Compound & Symmetry & Method & Remark & Predicted band gap [eV] \\
\hline
NiAuGe2 & No. 62 & ML-r2SCAN+rVV10 & - & 0.00 \\
Sc13Si16 & No. 63 & ML-r2SCAN & - & 0.00 \\
Be2Y2CaP4ON10 & No. 7 & ML-r2SCAN & - & 3.91 \\
Nd18K2Te21 & No. 147 & ML-r2SCAN+rVV10 & 4f levels left out & 0.00 \\